Estimates from a network trained on simulations for real and hypothetical materials (not simulated directly).

ML-r2SCAN+rVV10 gives Bi₂CoYTeS₅ (No. 6) a predicted band gap of 0.35 eV. ML-r2SCAN+rVV10 predicts that Ga₃Cd₁₆Ba₁₆As₂₁ (No. 62) has an electron effective mass of 0.54 m₀. ML-r2SCAN+rVV10 with HSE06 band edges predicts that TaN (101̄0) (P6̄m2) on a rhombohedral TlBiTe₂ (101̄4) substrate (remark: this method failed a lab check) has an electron Schottky barrier of 0.10 eV. ML-r2SCAN+rVV10 with HSE06 band edges predicts that Cu3Au(111) on Sr-ended SrHfO3(101) (orthorhombic perovskite structure) has an electron Schottky barrier of 2.76 eV.